Machine-learning estimates for possibly hypothetical materials (not first-principles results)

ML-r2SCAN with HSE06's shift gives amorphous B59Si24P17 oxide (remark: a learned potential made the glass; this method failed a lab check) an estimated Tauc bandgap E_g of 7.80 eV.

ML-r2SCAN with HSE06's shift gives amorphous Pt62Zr22Ga13Hf3 oxide (remark: a learned potential made the glass; this method failed a lab check) an estimated Tauc bandgap E_g of 3.81 eV.

ML-r2SCAN with HSE06's shift gives melt-quenched amorphous Al–Ta–Se (28 at.% Al, 12 at.% Ta and 60 at.% Se) (remark: a learned potential made the glass; this method failed a lab check) an estimated Tauc bandgap E_g of 2.13 eV.

ML-r2SCAN with HSE06's shift predicts that melt-quenched amorphous Sn–Ge–Te–S (19 at.% Sn, 53 at.% Ge, 14 at.% Te and 14 at.% S) (remark: a learned potential made the glass; this method failed a lab check) has an estimated Tauc bandgap E_g of 0.34 eV.

ML-r2SCAN with HSE06's shift gives amorphous Ti63Al28Hf9 oxide (remark: a learned potential made the glass; this method failed a lab check) an estimated Tauc bandgap E_g of 4.12 eV.

ML-r2SCAN with HSE06's shift gives melt-quenched amorphous Ge–As–Te–Se (39 at.% Ge, 6 at.% As, 40 at.% Te and 15 at.% Se) (remark: a learned potential made the glass; this method failed a lab check) an estimated Tauc bandgap E_g of 0.56 eV.

ML-r2SCAN with HSE06's shift gives amorphous Al79Si12B9 oxynitride with 36% N (remark: a learned potential made the glass; this method failed a lab check) an estimated Tauc bandgap E_g of 4.87 eV.

ML-r2SCAN with HSE06's shift predicts that melt-quenched amorphous hafnium niobium oxide (Nb/(Hf+Nb) = 0.45) (remark: a learned potential made the glass; this method failed a lab check) has an estimated Tauc bandgap E_g of 4.31 eV.

ML-r2SCAN with HSE06's shift predicts that melt-quenched amorphous As–Te (21 at.% As and 79 at.% Te) (remark: a learned potential made the glass; this method failed a lab check) has an estimated Tauc bandgap E_g of 0.59 eV.

ML-r2SCAN with HSE06's shift predicts that melt-quenched amorphous TiON (40.4 at.% Ti, 17.3 at.% O and 42.3 at.% N) (remark: a learned potential made the glass; this method failed a lab check) has an estimated Tauc bandgap E_g of 2.78 eV.

ML-r2SCAN with HSE06's shift predicts that melt-quenched amorphous silicon magnesium oxide (Mg/(Si+Mg) = 0.22) (remark: a learned potential made the glass; this method failed a lab check) has an estimated Tauc bandgap E_g of 6.58 eV.

ML-r2SCAN with HSE06's shift predicts that melt-quenched amorphous SiBaPON (28.1 at.% Si, 13 at.% Ba, 2.2 at.% P, 21 at.% O and 35.7 at.% N) (remark: a learned potential made the glass; this method failed a lab check) has an estimated Tauc bandgap E_g of 4.15 eV.